NaBaBO₃ (space group P2₁/c) by ML-r2SCAN → total (electronic + ionic) dielectric constant 10.2
BaNi2(TaO4)2 (space group R-3) by ML-r2SCAN+U, with HSE06's ε∞ → total (electronic + ionic) dielectric constant 13.9
ordered LuIn₀.₅Ga₀.₅O₃ (space group P6₃mc) by ML-HSEsol → formation enthalpy -2.81 eV atom⁻¹
Mn₂GaS₄ (space group P1), Co(Mn) by ML-r2SCAN with HSE06 band edges (remark: further charges may be stable) → (0/1-) charge transition level above the VBM 1.34 eV
H₁₀C₇ (space group P1̄), v(H) by ML-r2SCAN with HSE06 band edges (remark: further charges may be stable) → (0/1-) charge transition level above the VBM 4.14 eV
Fe(110) bonded to tetragonal zirconia-type ZrO₂(101) by ML-r2SCAN+rVV10 with HSE06 band edges → Ec − EF at the interface 1.64 eV
Y2CoAl4Ge2 (space group I4/mmm) by ML-r2SCAN → bulk resistivity at room temperature 25.3 μΩ cm
Cu₂ZnSiS₂Se₂(100) slab (space group C2) by ML-r2SCAN → E_vac − E_VBM 4.87 eV